compound  space group  method  remark  result
PbHfO3/NaSbO3 (substrate: NaTa0.5Sb0.5O3(001))  -  an ML model of a dielectric-dependent hybrid with spin–orbit coupling  this method failed a lab check  conduction band discontinuity ΔE_c (positive if higher in NaSbO3) -1.23 eV
SrGeV2O8  C2/m  ML-DFT-r2SCAN  -  formation energy per atom -2.59 eV/atom
V2RhPd  P4/mmm  ML-DFT-r2SCAN  -  estimated band gap 0.00 eV
CoCa3O4  #47  ML-r²SCAN+U  -  G-modulus 79 GPa
Si0.49Ta0.37Ge0.14O2.185 glass  -  ML-r²SCAN with HSE06's shift  a learned potential made the glass; this method failed a lab check  estimated Tauc gap energy E_T 5.23 eV
amorphous Tb0.5Sr0.5O0.76N0.33 on InP  -  ML-r²SCAN with hybrid band edges  a learned potential made the glass; this method failed a lab check; 4f levels left out  CBO (Tb0.5Sr0.5O0.76N0.33 relative to InP) 1.30 eV
V3Si (trivanadium silicide)  #86  ML-DFT-r2SCAN  -  Drude plasma energy ħΩ_p 1.48 eV
PbRbIBr2  #127  ML-r²SCAN+rVV10  -  hole effective mass 0.264 m_0
Hf0.21Sb0.45Te0.3Se0.04 glass  -  ML-r²SCAN+rVV10  a learned potential made the glass  E 35.6 GPa
GaHoCaO4  #62  ML-DFT-HSE06  -  high-frequency dielectric constant ε_∞ 3.27
BL CrPSe4  -  ML-r²SCAN+rVV10  this method failed a lab check  interlayer separation energy 0.266 J/m2
Ni9Ge(100) slab  #2  ML-DFT-r2SCAN  -  vacuum work function 4.77 eV